Crystal  Space group  System  Method  Remark  Result
melt-quenched amorphous Se0.71Ga0.25Ge0.04  -  -  ML-r2SCAN+rVV10  a learned potential made the glass  modulus of elasticity in tension 22.7 GPa
SrZnSi4O10(102) slab  P4/ncc, #130  from the bulk band edges  ML-r2SCAN  -  ionisation energy 7.25 eV
NiSeO2  I-4c2  (100) surface, from the bulk band edges  ML-r2SCAN+U  -  ionisation energy 5.88 eV
La3Er3Fe10S12O12  R3, #146  -  ML-r2SCAN  -  effective mass of electrons 11.2 mₑ
LaHfGe3  P63/mmc  (11-20) surface  ML-PBEsol  -  surface formation energy 1.31 J m-2
Ti2TaGe (titanium tantalum germanide)  P4/mmm, #123  -  ML-r2SCAN  -  ħω_p 3.93 eV
La2RuCu3  Cm  -  ML-r2SCAN  -  K_0 78 GPa
PdGa/SiGe(110)  -  -  ML-r2SCAN  -  interface energy per unit area 0.84 J m-2
VIr3(111)/PdCoO2(0001) interface  -  -  ML-r2SCAN+rVV10  this method failed a lab check  interface separation energy 5.49 J m-2
MoTe2 monolayer channel with a Si0.6Sc0.4O1.8 dielectric  -  -  ML-r2SCAN with hybrid band edges  a learned potential made the glass; this method failed a lab check  electron injection barrier 2.07 eV
TiMoB3 (titanium molybdenum boride)  Cmcm, #63  (010) face  ML-RPBE  -  ΔE_C (RPBE) 0.86 eV
AlRh3 intermetallic  Pm-3m, #221  -  ML-r2SCAN  -  average linear thermal expansion coefficient at 300 K 9.9 ×10⁻⁶ K⁻¹